Estimates, from a fitted model

Columns: ML-estimated volume per atom [Å³]; ML-estimated bulk modulus [gigapascals]; ML-estimated hardness [GPa]; ML-estimated Debye temperature [kelvin]; ML-estimated thermal conductivity k [W/mK]
OsH3CF3 is 10.63, 18.5, 2.3, 228, 2.3
PrNi0.7584Cu0.0316Bi1.98 is 25.7, 74, 2.2, 189, 9
Rb2SmP2S7 is 27.1, 20.1, 1.6, 201, 0.9
Nb5Ge13H10BrO8 is 15.34, 41.8, 4.1, 295, 3.6
SrErZn3GaO7 is 13.04, 125, 6.8, 397, 4.2
CONI is 21.1, 9.8, 1.4, 151, 2.2
Mn5Al2In2IrClO13 is 12.15, 146, 6.8, 417, 4.0
RbEr2Ag3Se5 is 25.3, 48.3, 1.3, 198, 0.64
Na1.8Rb0.2CdH4Se2O10 is 11.91, 35.8, 2.0, 316, 1.3
K3(Ag4Se3)2 is 24.3, 34.9, 0.52, 164, 0.39
K4SiS4 is 28.1, 20.8, 0.9, 229, 1.0
Sn2H5PbBrN6O is 13.24, 35.6, 2.1, 247, 1.8
PdIn3B4 is 13.44, 132, 8, 377, 41
TbZrNiSb4 is 23.2, 88, 3.8, 249, 11
CsTaN2 is 21.0, 66, 5.7, 231, 4.2
NaLa5Ti2Se5O7 is 19.07, 76, 4.6, 294, 1.5